Surrogate-model predictions

compound  symmetry  system  method  remark  result
ZnS  F-43m  W migration by the interstitial mechanism, zinc-blende, charge +2  surrogate r²SCAN  -  migration barrier 1.15 eV
alpha-aluminium oxide  -  F_{i}-Zr_{Al} associate  surrogate HSE  -  association energy for p-type limit, E_F = E_v (energy cost of separating the pair) 0.04 eV
alpha-stannous oxide  -  Si_{Sn}-P_{Sn} associate  surrogate HSE  -  association energy for neutral defects (energy cost of separating the pair) 0.24 eV
h-boron nitride  P6_3/mmc, No. 194  V_{B}-Se_{N} associate  estimated HSE  -  association energy for neutral defects (energy cost of separating the pair) 8.38 eV
β-gallia  -  Ti_{Ga}-Mo_{Ga} associate  surrogate HSE  shallow levels aren't counted  charge-state transition level (+3/+2) referenced to the VBM 1.69 eV
bixbyite indium sesquioxide  -  Nb_{In}-B_{In} associate  estimated HSE  -  association energy for (B_{In}-Nb_{In})[+3] from B_{In}[+1] + Nb_{In}[+2] (energy cost of separating the pair) -0.09 eV
monoclinic HfO2  P21/c  P on O's site next to interstitial Cu  ML-predicted HSE  shallow levels aren't counted  charge-state transition level (+8/+7) referenced to the VBM 0.98 eV
2H-tungsten disulphide  -  W_{S}-In_{W} associate  estimated HSE  -  association energy for (In_{W}-W_{S})[0] from In_{W}[−1] + W_{S}[0] + h⁺ (energy cost of separating the pair) 0.4 eV